A fitted model's guesses

Compound; Space group; System; Method; Result
hexagonal sodium ditelluride (Na2Te2); P63/mmc, no. 194; temperature: 300; ML-r2SCAN; isotropic average of the lattice thermal conductivity tensor at 300 K without isotopic disorder (phonon Boltzmann equation, r2SCAN meta-GGA) 0.7 W/(m K)
trigonal LuGe3O; P-3m1, no. 164; temperature: 300; ML-r2SCAN+rVV10; isotropic average of the lattice thermal conductivity tensor at 300 K without isotopic disorder (phonon Boltzmann equation, r2SCAN meta-GGA) 12 W/(m K)
Eu2MgO6; P42/mnm; at 300 K; ML-r2SCAN; isotope-pure lattice thermal conductivity (LTC) 6 W/(m K)
orthorhombic Cs2AgVS4; Fddd, no. 70; evaluated at temperature T = 300 K; ML-r2SCAN+rVV10; isotope-pure lattice thermal conductivity (LTC) 0.5 W/(m K)
orthorhombic La4As2Se3; Immm, no. 71; evaluated at temperature T = 300 K; ML-r2SCAN+rVV10; isotope-pure lattice thermal conductivity (LTC) 6 W/(m K)
orthorhombic MgZn2F6; Pbcn, no. 60; evaluated at temperature T = 300 K; ML-r2SCAN+rVV10; isotope-pure lattice thermal conductivity (LTC) 5 W/(m K)
monoclinic SrEu2O4; P21/c, no. 14; evaluated at temperature T = 300 K; ML-r2SCAN; isotope-pure lattice thermal conductivity (LTC) 2.6 W/(m K)
monoclinic MgTiN2; Cm, no. 8; -; ML-r2SCAN; isotropic average of the lattice thermal conductivity tensor at 300 K without isotopic disorder (phonon Boltzmann equation, r2SCAN meta-GGA) 18 W/(m K)